Machine-learning estimates, not calculations

C in Fd-3m, Bi on C's site next to Si on C's site / estimated HSE06 / association energy for Bi(C)^{0} + Si(C)^{0} → (Bi(C)–Si(C))^{0} (energy released on pairing) -1.35 eV